# Values estimated by a neural network for materials that may not exist

crystal & symmetry & system & functional & remark & result \\
\hline
GaP(110)/NiSb interface & - & - & ML-r2SCAN & - & interface energy 0.93 J m-2 \\
AlY2O & No. 63 & (101) face & ML-r2SCAN+rVV10 & - & surface formation energy 1.21 J m-2 \\
Mg(0001) grown on LuMg(110) & - & - & ML-r2SCAN+rVV10 & this method failed a lab check & W_sep 1.76 J m-2 \\
NiFeGe & R-3c & - & ML-r2SCAN & - & average linear thermal expansion coefficient at 300 K 14.3 ppm/°C \\